Values estimated by a neural network (not simulated directly)

Within ML-r²SCAN+U and HSE06, strontium tin titanium oxide (Sr3SnTiO7) in I4mm, #107 is found to have an absolute value of the hydrostatic piezoelectric modulus dh of 8.04 pC/N. Within ML-r²SCAN+rVV10 and r²SCAN, SrIn3SiAu5S10 in P1, #1 is found to have an absolute value of the hydrostatic piezoelectric modulus dh of 3.39 pC/N. Within ML-r²SCAN, Al2SiSe in I-42d, #122 is found to have an absolute value of the hydrostatic piezoelectric modulus dh of 0.03 pC/N. AgGaGeO4 in I-4, #82 was studied in ML-r²SCAN, where its absolute value of the hydrostatic piezoelectric modulus dh equals 0.00 pC/N. Within ML-r²SCAN, Sr2CaSb3As3O18 in P2, #3 is found to have an absolute value of the hydrostatic piezoelectric modulus dh of 0.26 pC/N. Within ML-r²SCAN, zinc indium oxide (Zn2In2O5) in R3m, #160 is found to have an absolute value of the hydrostatic piezoelectric modulus dh of 0.45 pC/N. potassium gallium telluride (KGaTe2) in I-42d, #122 was studied in ML-r²SCAN+rVV10 and r²SCAN, where its absolute value of the hydrostatic piezoelectric modulus dh equals 0.00 pC/N. Within ML-r²SCAN, indium chromium oxide (In2CrO6) in I-42m, #121 is found to have an absolute value of the hydrostatic piezoelectric modulus dh of 0.00 pC/N. tin phosphide (Sn3P4) in P-43m, #215 was studied in ML-r²SCAN+rVV10 and r²SCAN, where its absolute value of the hydrostatic piezoelectric modulus dh equals 0.01 pC/N. PTe in R3m, #160 was studied in ML-r²SCAN+rVV10 and r²SCAN, where its absolute value of the hydrostatic piezoelectric modulus dh equals 20.17 pC/N. Tl3Al9O2S13 in P-6, #174 was studied in ML-r²SCAN, where its absolute value of the hydrostatic piezoelectric modulus dh equals 0.65 pC/N. MgZnSnSe4 in I-4 was studied in ML-r²SCAN+rVV10 and r²SCAN, where its absolute value of the hydrostatic piezoelectric modulus dh equals 0.07 pC/N. Within ML-r²SCAN+rVV10 and r²SCAN, MoSSe2 in P1, #1 is found to have an absolute value of the hydrostatic piezoelectric modulus dh of 3.94 pC/N. magnesium zinc tin telluride (MgZnSnTe4) in I-4, #82 was studied in ML-r²SCAN+rVV10 and r²SCAN, where its absolute value of the hydrostatic piezoelectric modulus dh equals 0.00 pC/N. Within ML-r²SCAN and HSE06, strontium bismuth manganese sulfide (Sr2BiMnS5) in Cmc21, #36 is found to have an absolute value of the hydrostatic piezoelectric modulus dh of 11.54 pC/N. Within ML-r²SCAN, NdGeNbO6 in P1 is found to have an absolute value of the hydrostatic piezoelectric modulus dh of 3.99 pC/N. Within ML-r²SCAN+rVV10 and r²SCAN, Be4Hg2Te3S3 in Amm2 is found to have an absolute value of the hydrostatic piezoelectric modulus dh of 1.34 pC/N. Ag2CdSnSe2S2 in C2 was studied in ML-r²SCAN+rVV10 and r²SCAN, where its absolute value of the hydrostatic piezoelectric modulus dh equals 0.45 pC/N. Cu3Hg2Ge3P6 in I-43m, #217 was studied in ML-r²SCAN, where its absolute value of the hydrostatic piezoelectric modulus dh equals 0.03 pC/N. Within ML-r²SCAN, Li3NbO4 (trilithium niobate) in Pmn21, #31 is found to have an absolute value of the hydrostatic piezoelectric modulus dh of 14.67 pC/N. K14YTe2Se14 in P-62m, #189 was studied in ML-r²SCAN+rVV10 and r²SCAN, where its absolute value of the hydrostatic piezoelectric modulus dh equals 0.65 pC/N. Within ML-r²SCAN, barium tantalum oxide (Ba6Ta2O11) in P1, #1 is found to have an absolute value of the hydrostatic piezoelectric modulus dh of 0.51 pC/N. BaMnF4 (barium manganese tetrafluoride) in Cmc21, #36 was studied in ML-PBEsol+U, where its absolute value of the hydrostatic piezoelectric modulus dh equals 3.72 pC/N. Within ML-r²SCAN, Li4Ra3(AsO4)3Br in P-43n, #218 is found to have an absolute value of the hydrostatic piezoelectric modulus dh of 0.00 pC/N. AlSiCN in P3m1 was studied in ML-r²SCAN, where its absolute value of the hydrostatic piezoelectric modulus dh equals 0.39 pC/N. Within ML-r²SCAN, AgCaVO4 in I-4 is found to have an absolute value of the hydrostatic piezoelectric modulus dh of 0.00 pC/N. Within ML-r²SCAN+U and HSE06, strontium tin titanium oxide (Sr2SnTiO5) in Ima2, #46 is found to have an absolute value of the hydrostatic piezoelectric modulus dh of 8.37 pC/N. BaCa2O3 in Cmc21 was studied in ML-r²SCAN, where its absolute value of the hydrostatic piezoelectric modulus dh equals 8.27 pC/N. Within ML-r²SCAN+rVV10 and r²SCAN, BaAg2GeSe4 in I222 is found to have an absolute value of the hydrostatic piezoelectric modulus dh of 0.08 pC/N. K(NH3)2NH2 in C2221, #20 was studied in ML-r²SCAN+rVV10 and r²SCAN, where its absolute value of the hydrostatic piezoelectric modulus dh equals 0.04 pC/N. Within ML-r²SCAN, beryllium magnesium tin arsenide (BeMgSn2As4) in I-4, #82 is found to have an absolute value of the hydrostatic piezoelectric modulus dh of 0.02 pC/N. Ga5As3Se3 in Pmm2 was studied in ML-r²SCAN, where its absolute value of the hydrostatic piezoelectric modulus dh equals 0.90 pC/N.